Machine-learning estimates, not calculations

Q: What does surrogate r2SCAN+rVV10 give for the P6/mmm LaGa₂(101̄2)/P6̄2m TaN(112̄0) interface?
A: The work of separation (WoS) is 2.2 J/m².

Task: estimate the surrogate r2SCAN+rVV10 result for the Fm3̄m Cu(111)/P4/nmm ThOSe(001) interface (remark: this method failed a lab check: work of separation).
Answer: work of separation (WoS) 1 J/m²

Task: estimate the surrogate r2SCAN+rVV10 result for AgMg(110) on Ti-ended PbTiO3(100) (tetragonal perovskite structure) (remark: this method failed a lab check: a work of adhesion's change between two substrates).
Answer: interfacial cleavage energy 1.3 J/m²

Q: What does surrogate r2SCAN+rVV10 give for the Im3̄m K(110)/Pmmn Cu₃Ge(100) interface?
A: The work of separation (WoS) is 1 J/m².

Q: What does surrogate r2SCAN+rVV10 give for the Fm3̄m Ni(100)/P4₂/mnm TiO₂(110) interface (remark: this method failed a lab check: work of separation)?
A: The work of separation (WoS) is 1.5 J/m².

Task: estimate the surrogate r2SCAN+rVV10 result for Im-3m K(110) on R-3m YOF(0001) (remark: this method failed a lab check: work of separation).
Answer: work of separation (WoS) 0.3 J/m²

Task: estimate the surrogate r2SCAN+rVV10 result for P42/mnm IrO2(100) on Fm-3m DyH2(111).
Answer: work of separation (WoS) 4.2 J/m²

Task: estimate the surrogate r2SCAN+rVV10 result for Pm-3m MgAu(100) on P213 PtAl(100).
Answer: work of separation (WoS) 2.4 J/m²

Q: What does surrogate r2SCAN+rVV10 give for the P4₂/mnm MoO₂(101)/Pbam Bi₂Al₄O₉(010) interface (remark: this method failed a lab check: work of separation)?
A: The work of separation (WoS) is 0.8 J/m².

Q: What does surrogate r2SCAN+rVV10 give for the P3̄m1 ZrTe₂(0001)/P6₂22 TaGe₂(101̄1) interface?
A: The work of separation (WoS) is 0.6 J/m².

Task: estimate the surrogate r2SCAN+rVV10 result for the P6₃/mmc Cd(0001)/P6₃/mmc Pt₂B(0001) interface.
Answer: work of separation (WoS) 2.8 J/m²

Task: estimate the surrogate r2SCAN+rVV10 result for F-43m BP(111)B on P63/mmc AgAlO2(10-10).
Answer: work of separation (WoS) 1 J/m²

Q: What does surrogate r2SCAN+rVV10 give for the Imm2 Cu₂SnTe₃(010)/Fm3̄m NaI(100) interface (remark: this method failed a lab check: work of separation)?
A: The work of separation (WoS) is 0.2 J/m².

Task: estimate the surrogate r2SCAN+rVV10 result for the Fd3̄m Bi₂Ir₂O₇(100)/Fd3̄m LaNi₂(100) interface.
Answer: work of separation (WoS) 4.9 J/m²

Q: What does surrogate r2SCAN+rVV10 give for the Pm3̄n W(100)/P6₃/mmc Tm(0001) interface?
A: The work of separation (WoS) is 4 J/m².

Task: estimate the surrogate r2SCAN+rVV10 result for the Pm3̄m NbO(100)/Fm3̄m PbF₂(111) interface (remark: this method failed a lab check: work of separation).
Answer: work of separation (WoS) 1.5 J/m²

Q: What does surrogate r2SCAN+rVV10 give for the Fm3̄m ScB₁₂(111)/P4/mmm CoPt(001) interface?
A: The work of separation (WoS) is 6 J/m².

Q: What does surrogate r2SCAN+rVV10 give for the Fd3̄m LaPt₂(110)/Fm3̄m Pt(110) interface?
A: The work of separation (WoS) is 4.4 J/m².

Q: What does surrogate r2SCAN+rVV10 give for the R3̄m SrSn₂As₂(0001)/Pm3̄m Ni₃Ge(100) interface?
A: The work of separation (WoS) is 2.3 J/m².

Task: estimate the surrogate r2SCAN+rVV10 result for Y(0001) on Ca-ended CaTiO3(010) (orthorhombic perovskite structure) (remark: this method failed a lab check: a work of adhesion's change between two substrates).
Answer: interfacial cleavage energy 1.5 J/m²

Q: What does surrogate r2SCAN+rVV10 give for the Pm3̄m TbHg(111)/R3̄c Ti₂O₃(0001) interface?
A: The work of separation (WoS) is 3.1 J/m².

Task: estimate the surrogate r2SCAN+rVV10 result for the Fm3̄m AcH₂(111)/Pm3̄m LuMg(100) interface.
Answer: work of separation (WoS) 1.7 J/m²

Task: estimate the surrogate r2SCAN+rVV10 result for Sr-ended SrMoO₃(001) covered by Ni(001) (remark: this method has passed no lab check, and failed one on pairs that react).
Answer: interfacial cleavage energy 1.5 J/m²

Q: What does surrogate r2SCAN+rVV10 give for the Pnma Nb₂C(100)/P6₃/mcm Sc₅Ge₃(0001) interface?
A: The work of separation (WoS) is 3.2 J/m².